Machine-learning estimates, not calculations

| Compound | Method | Remark | Work per unit area to separate the interface into two free surfaces [J/m^2] |
|---|---|---|---|
| film of hexagonal Mg(101̄0) on bcc Mo(100) | ML-r2SCAN+rVV10 | - | 2.8 |
| film of cubic FeCo(110) on orthorhombic CuSbS₂(001) | ML-r2SCAN+rVV10 | this method failed a lab check: work of separation | 2.4 |
| film of triclinic Nb₂Se₉(001) on zircon-type TaBO₄(100) | ML-r2SCAN+rVV10 | - | 1.1 |
| film of Td-WTe₂(001) on tetragonal WB(112) | ML-r2SCAN+rVV10 | - | 1 |
| film of hexagonal WC(101̄0) on hexagonal PdTe(101̄0) | ML-r2SCAN+rVV10 | - | 1.5 |
| film of hexagonal TaSi₂(101̄1) on cubic ScPt(110) | ML-r2SCAN+rVV10 | - | 3.2 |
| film of cubic MgAg(111) on cubic ZnSe(111)A | ML-r2SCAN+rVV10 | this method failed a lab check: work of separation | 1.3 |
| film of cubic Co₂MnSi(110) on cubic VN(100) | ML-r2SCAN+rVV10 | - | 2.4 |